crystal, theory, remark, result
"β-Ga1.5La0.5O3/β-AlGa0.75In0.25O3 heterojunction, coherently strained to (001)-oriented β-Al0.25Ga1.75O3", an ML model of a dielectric-dependent hybrid + spin-orbit coupling, this method failed a lab check, CBM of β-AlIn0.25Ga0.75O3 relative to β-La0.5Ga1.5O3 0.14 eV
SrZr0.75Sn0.25O3/Sr0.5Ca0.5Hf0.25Sn0.75O3 on SrSnO3(001), an ML model of a dielectric-dependent hybrid + spin-orbit coupling, this method failed a lab check, CBM of Sr0.5Ca0.5Hf0.25Sn0.75O3 relative to SrZr0.75Sn0.25O3 -1.07 eV